At the ML-r2SCAN+rVV10 level, a Bi(01-12)/monoclinic BiVO4(010) junction (remark: this method failed a lab check) shows a work of separation (WoS) of 0.4 J/m².
At the ML-HSE06 with spin–orbit coupling level, the Al0.125Ga0.875As0.9375P0.0625/In0.25Al0.75As heterojunction on a (001) GaAs substrate (remark: this method failed a lab check) shows a conduction band discontinuity ΔE_c (positive if higher in In0.25Al0.75As) of 0.1 eV.